Surrogate-model predictions

HfO2 (Pca2_1), Be–Re complex (Be_i–Re_Hf) by surrogate HSE06 => binding energy of the complex for (Re_Hf–Be_i)^-4 formed from Re_Hf^-4 + Be_i^0 (energy released on pairing) 1.06 eV
m-ZrO2, H–As complex (H_i–As_Zr) by ML-HSE06 => binding energy of the complex for (As_Zr–H_i)^-2 formed from As_Zr^-1 + H_i^-1 (energy released on pairing) 0.65 eV
HfZrO4 (Pc), La–Ga complex (La_Hf–Ga_Hf), alloy in an ordered configuration by ML-estimated HSE06 => binding energy of the complex for (Ga_Hf–La_Hf)^-2 formed from Ga_Hf^-1 + La_Hf^-1 (energy released on pairing) 0.13 eV
InGaZnO4 (P2/m), vacancy–Re complex (Va_Ga–Re_Zn), alloy in an ordered configuration by surrogate HSE06 => binding energy of the complex for (Re_Zn–Va_Ga)^+3 formed from Re_Zn^+3 + Va_Ga^0 (energy released on pairing) 1.26 eV
diamond-cubic Ge (Fd-3m), Bi on Ge's site next to interstitial O by estimated HSE06 => binding energy of the complex for (Bi_Ge–O_i)^+1 formed from Bi_Ge^+1 + O_i^0 (energy released on pairing) 0.01 eV
Si2N2O (Cmc2_1), Na–Cr complex (Na_i–Cr_i) by ML-predicted HSE06 => binding energy of the complex for (Cr_i–Na_i)^+1 formed from Cr_i^0 + Na_i^+1 (energy released on pairing) 0.54 eV
alpha-quartz SiO2 (P3221), P on Si's site next to Sr on Si's site by ML-predicted HSE06 => binding energy of the complex for (P_Si–Sr_Si)^+2 formed from P_Si^+1 + Sr_Si^+1 (energy released on pairing) 0.51 eV
beta-Si3N4, Ga–C complex (Ga_Si–C_N) by ML-HSE06 => binding energy of the complex for EF at the CBM (energy released on pairing) -1.05 eV
cubic Sc2O3, N–Mn complex (N_O–Mn_Sc) by ML-estimated HSE06 => binding energy of the complex for (Mn_Sc–N_O)^+1 formed from Mn_Sc^0 + N_O^+1 (energy released on pairing) 1.22 eV
zinc-blende SiGe, Cr–S complex (Cr_i–S_Si), alloy in an ordered configuration by ML-estimated HSE06 => binding energy of the complex for (S_Si–Cr_i)^+1 formed from S_Si^0 + Cr_i^+1 (energy released on pairing) 0.93 eV
wurtzite GaN (P63mc), Fe on Ga's site next to Ta on Ga's site by ML-HSE06 => binding energy of the complex for neutral pair from neutral constituents (energy released on pairing) 1.15 eV
h-BN, Si–N complex (Si_N–N_B) by ML-predicted HSE06 => binding energy of the complex for (N_B–Si_N)^+1 formed from N_B^0 + Si_N^+1 (energy released on pairing) 4.33 eV
rutile SnO2 (P4_2/mnm), Ni–C complex (Ni_i–C_O) by estimated HSE06 => binding energy of the complex for (C_O–Ni_i)^+4 formed from C_O^+2 + Ni_i^+2 (energy released on pairing) -0.56 eV
diamond cubic Si (Fd-3m), vacancy of Si next to interstitial Na by estimated HSE06 => binding energy of the complex for (Va_Si–Na_i)^+1 formed from Va_Si^0 + Na_i^+1 (energy released on pairing) 0.53 eV
zincite (ZnO), Cu–C complex (Cu_Zn–C_O) by ML-HSE06 => binding energy of the complex for (C_O–Cu_Zn)^+2 formed from C_O^+2 + Cu_Zn^0 (energy released on pairing) 1.14 eV
wurtzite AlN, P–Mn complex (P_Al–Mn_Al) by ML-predicted HSE06 => binding energy of the complex for (Mn_Al–P_Al)^+2 formed from Mn_Al^0 + P_Al^+2 (energy released on pairing) 0.23 eV